Surrogate-model predictions

zinc-blende GaAs, B on Ga's site next to F on As's site; surrogate HSE06; energy released by the reaction B_Ga(0) + F_As(0) → B_Ga–F_As(0): 0.47 eV
TiC (space group Fm-3m), Zr_C bound to a nearest-neighbour C vacancy, rock-salt; ML-predicted r2SCAN; migration barrier: 4.65 eV